Surrogate-model predictions for possibly hypothetical materials.

Calculations on Rh₃IrCu₄ intermetallic (#47) with ML-DFT (r2SCAN) yield a heat of formation of 0.07 eV/atom. Calculations on ordered Ba₀.₅Sr₀.₅SbAsO₆ (#2) with ML-DFT (r2SCAN) yield an average electron effective mass of 0.49 m_0. With ML-r2SCAN+rVV10, we obtain for MgAg₂GeS₄ (#31) (remark: without LO-TO splitting) a top zone-centre optical mode of 401 cm^-1. Calculations on the In₀.₄₃₇₅Ga₀.₅₆₂₅As₀.₃₇₅Sb₀.₆₂₅–InGaAs (In fraction 0.125) heterointerface, pseudomorphic on In₀.₁₂₅Ga₀.₈₇₅As(001) with ML-HSE06 + SOC (remark: this method failed a lab check) yield a band offset CBM(In₀.₁₂₅Ga₀.₈₇₅As) − CBM(In₀.₄₃₇₅Ga₀.₅₆₂₅As₀.₃₇₅Sb₀.₆₂₅) of -0.15 eV.